Neural-network predictions for materials that may not exist (not calculations):

Task: estimate the ML-r²SCAN result for Sr₂Y₂Al₂Mo₂S₁₁ (Pbca).
Answer: formation enthalpy -1.71 eV atom⁻¹

Task: estimate the ML-r²SCAN+rVV10 result for amorphous La49Ge26Sn19In6 oxide (remark: a learned potential made the glass).
Answer: volumetric mass density 5.92 g/cm3

Task: estimate the ML-r²SCAN result for Y5Zr3Sc20Ti2 (P-3m1).
Answer: estimated Eg 0.00 eV

Q: What does ML-r²SCAN give for Ta₆SnBi (P-1)?
A: The formation enthalpy is 0.04 eV atom⁻¹.

Task: estimate the ML-r²SCAN+rVV10 with HSE06 band edges result for the Cu₃NbSe₄(110) [P-43m]/BaTiO₃(100) [P4mm] interface, coincidence cell 2.
Answer: valence band offset Ev(Cu₃NbSe₄) − Ev(BaTiO₃) 2.07 eV

Task: estimate the ML-r²SCAN+rVV10 result for NiAl(110) on CrB-structured TaB(101) (remark: this method failed a lab check).
Answer: separation work 3.60 J m-2

Q: What does ML-HSE06 give for Li₄CrW₃O₁₂(10-1) (P1) (from the bulk band edges)?
A: The ionization potential is 5.24 eV.

Q: What does ML-GW (G₀W₀@r²SCAN) give for NdY₄B₃O₁₂ (P2₁) (remark: 4f levels left out)?
A: The estimated Eg is 7.52 eV.

Q: What does ML-r²SCAN give for the (01-12) face of silver(I) phosphate (Ag₃PO₄) (P-3m1)?
A: The surface formation energy is 0.44 J m-2.

Task: estimate the ML-r²SCAN+rVV10 with HSE06 band edges result for CuZn(110) on orthorhombic perovskite-structured LaInO₃(001).
Answer: n-type Schottky barrier 1.60 eV

Q: What does ML-r²SCAN give for a neutral Sr vacancy in SrCu2Se2 (Pnma) (Sr-rich)?
A: The formation energy is 3.93 eV.

Task: estimate the ML-HSE06 result for Fr₂MoF₆ (I4/mmm).
Answer: estimated Eg 2.32 eV

Task: estimate the ML-r²SCAN with HSE06 band edges result for V on c-BN(110) (remark: this method failed a lab check).
Answer: n-type Schottky barrier 3.17 eV

Q: What does ML-r²SCAN+rVV10 with HSE06 band edges give for CoAl(110) on YF3(111) (β-YF3 structure)?
A: The n-type Schottky barrier is 3.85 eV.

Task: estimate the ML-r²SCAN result for CsYTe₂ (P6₃/mmc).
Answer: isotope-pure κph at T = 300 K, averaged over directions (BTE, r2SCAN) 2.17 W/m·K

Q: What does ML-r²SCAN give for a stack with a mixed oxide of lanthanum (75%) and vanadium (25%) between amorphous SiO₂ and amorphous HfO₂ (remark: a learned potential made the glass; this method failed a lab check; the HfO2 is largely crystalline)?
A: The ΔVth is -0.502 V.